Surrogate-model predictions

* GaAs [F-43m], Cl migration by the vacancy mechanism, zinc-blende, on As's site, paired with a vacancy of As, charge +3: ML-predicted HSE06 migration barrier 2.38 eV
* zinc-blende Si$_{0.5}$Ge$_{0.5}$, (Mn$_{\mathrm{i}}$ + Na$_{\mathrm{i}}$) complex, chemically ordered alloy: ML-HSE06 binding energy (positive if they attract) (Fermi level at the valence band's top) -0.27 eV
* beta-N$_4$Si$_3$ [P6$_3$/m, #176], (Ti$_{\mathrm{Si}}$ + C$_{\mathrm{i}}$) complex: ML-estimated HSE06 binding energy (positive if they attract) (Ti_Si(0) + C_i(+2) → Ti_Si–C_i(+2)) 0.55 eV
* low quartz (O$_2$Si), (Ag$_{\mathrm{Si}}$ + Ge$_{\mathrm{Si}}$) complex: estimated HSE06 binding energy (positive if they attract) (Ag_Si(0) + Ge_Si(0) → Ag_Si–Ge_Si(0)) 0.28 eV
* monoclinic HfO$_2$, (La$_{\mathrm{Hf}}$ + O$_{\mathrm{i}}$) complex: ML-predicted HSE06 (remark: shallow levels aren't counted) transition level above valence band (0/-1) 1.26 eV
* HfZrO4 [Pc], C on O's site next to S on O's site, an ordered alloy: ML-predicted HSE06 binding energy (positive if they attract) (C_O(+6) + S_O(+2) → C_O–S_O(+8)) -0.52 eV
* 3C-CSi, (Ge$_{\mathrm{Si}}$ + Fe$_{\mathrm{i}}$) complex: ML-predicted HSE06 (remark: shallow levels aren't counted) transition level above valence band (+1/0) 1.94 eV
* Si, (Li$_{\mathrm{i}}$ + Si$_{\mathrm{i}}$) complex: ML-HSE06 (remark: shallow levels aren't counted) transition level below conduction band (+1/0) 0.54 eV
* GaN, (As$_{\mathrm{N}}$ + Cr$_{\mathrm{i}}$) complex: ML-estimated HSE06 (remark: shallow levels aren't counted) transition level below conduction band (+1/0) 0.47 eV